# Values estimated by a neural network for possibly hypothetical materials

We ran ML-r2SCAN+rVV10 on the IrO2 (110)/monolayer SnO contact and found that its unrelaxed work of separation is 2.11 J/m².
We ran ML-r2SCAN meta-GGA on LiMgAlO3 in Imm2 and found that its static dielectric constant is 11.8.
When La2Lu2CoRh in C2/m is calculated with ML-r2SCAN meta-GGA, the shear modulus is 18.9 GPa.
When a stack with a mixed oxide of niobium (75%) and gadolinium (25%) between amorphous SiO2 and amorphous HfO2 is calculated with ML-r2SCAN meta-GGA (remark: a learned potential made the glass; this method failed a lab check; the HfO2 is largely crystalline), the threshold shift is -0.186 V.
We ran ML-r2SCAN+rVV10 with HSE06 band edges on La incorporated on the Zn sublattice in ordered Zn0.75Mg0.25Te in P-43m (in the growth that favours it most) (remark: further charges may be stable) and found that its formation energy with Fermi level in mid gap is 1.89 eV.
When LaScO3/LaAl0.75Sc0.25O3 on LaScO3(001) is calculated with an ML model of a dielectric-dependent hybrid with spin–orbit coupling (remark: this method failed a lab check), the hole barrier from the first layer into the second is -0.10 eV.
We ran ML-r2SCAN meta-GGA on Pt in Co at 850 K and found that its free energy of segregation to grain boundaries is -0.30 eV.
When Ra2ThPtO6 in Fm-3m is calculated with ML-r2SCAN meta-GGA, the predicted band gap is 2.72 eV.
When Se vacancy (V(Se)) diffusion in Sc2TaTe2Se7 in C2/m (path: the easiest) is calculated with ML-r2SCAN+rVV10 on a learned potential's paths, the migration barrier is 1.16 eV.
We ran ML-r2SCAN+rVV10 on K2Hg28Te23Se7 in P3 (remark: without LO-TO splitting) and found that its highest zone-center phonon frequency is 194 cm-1.
When the (110) surface of AgYTe2 in I-42d is calculated with ML-r2SCAN meta-GGA, the ionization energy is 5.66 eV.
When K0.5Ag0.5NbO3/PbSn0.5Ti0.5O3 on PbSn0.5Ti0.5O3(001) is calculated with an ML model of a dielectric-dependent hybrid with spin–orbit coupling (remark: this method failed a lab check), the electron barrier from the first layer into the second is 0.99 eV.
When K2AuScCl6 in Fm-3m is calculated with ML-r2SCAN+rVV10, the hole mass is 1.25 m_e.
When LaMg2Ag2 in I4/mmm is calculated with ML-r2SCAN meta-GGA, the formation energy is -0.22 eV/atom.
We ran ML-r2SCAN meta-GGA on crystalline Ta3NbN4 on an amorphous Al2O3 substrate (remark: a learned potential made the glass; this method failed a lab check) and found that its effective work function is 4.99 eV.
We ran ML-HSE06 hybrid DFT on Ta2Te2O11 in Aea2 and found that its electronic permittivity is 3.99.
We ran ML-r2SCAN+rVV10 with HSE06 band edges on the Ga (010)/monolayer PbI2 contact (remark: this method failed a lab check) and found that its electron barrier is -0.01 eV.
We ran ML-r2SCAN+U on Y2CoPtO6 in P21/c and found that its shear modulus is 63 GPa.
We ran an ML model of a dielectric-dependent hybrid with spin–orbit coupling on BaxSr1−xTiO3 (x = 0.5)/SrHfO3, (001) orientation, at the in-plane lattice constant of SrTiO3 (remark: this method failed a lab check) and found that its hole barrier from the first layer into the second is 0.80 eV.
We ran ML-r2SCAN and HSE06 on CaCuP2O7 in Fdd2 and found that its static dielectric constant is 8.1.
When amorphous Si31Ga23Te46 is calculated with ML-r2SCAN meta-GGA (remark: a learned potential made the glass), the static dielectric constant is 14.0.
We ran ML-r2SCAN+rVV10 on Be13Te3P8 in I-4m2 and found that its bulk modulus is 84 GPa.
We ran ML-r2SCAN meta-GGA on the (001) surface of ordered Ba0.5Ca0.5Pd2Si2 in Pmma and found that its surface energy is 0.76 J/m2.
When Cs2MgS3 in Cc is calculated with ML-HSE06 hybrid DFT, the predicted band gap is 3.33 eV.
We ran ML-r2SCAN with HSE06's shift on amorphous Ta79Se21 oxide (remark: a learned potential made the glass; this method failed a lab check) and found that its predicted Tauc gap is 4.51 eV.
When KTaxNb1−xO3 (x = 0.25)/BaHfxTi1−xO3 (x = 0.25), (001) orientation, at the in-plane lattice constant of BaSnO3 is calculated with an ML model of a dielectric-dependent hybrid with spin–orbit coupling (remark: this method failed a lab check), the electron barrier from the first layer into the second is 0.36 eV.
When ordered AlAs0.5Sb0.5 in I-42d is calculated with ML-r2SCAN meta-GGA, the mean electron effective mass is 0.32 m_e.
When AlP (110) grown on TmOI (001), fit 2 is calculated with ML-r2SCAN+rVV10 (remark: this method failed a lab check), the work of separation is 0.19 J/m².
We ran ML-r2SCAN meta-GGA on a neutral Ti vacancy in TiNb4Mo3 in Pm (Ti-rich) and found that its formation energy is 3.09 eV.
We ran an ML model of a dielectric-dependent hybrid with spin–orbit coupling on Ba0.5Sr0.5Zr0.75Ti0.25O3/KTaxNb1−xO3 (x = 0.75), (001) orientation, at the in-plane lattice constant of KTaO3 (remark: this method failed a lab check) and found that its hole barrier from the first layer into the second is -0.11 eV.
When AlAs/InxAl1−xAs (x = 0.0625), (110) orientation, at the in-plane lattice constant of AlSb is calculated with ML-HSE06 with spin–orbit coupling (remark: this method failed a lab check), the hole barrier from the first layer into the second is -0.02 eV.
When the Mg self-interstitial in MgWO4 in P2/c is calculated with ML-HSE06 hybrid DFT (remark: further charges may be stable), the transition level above valence band (+1/0) is 4.23 eV.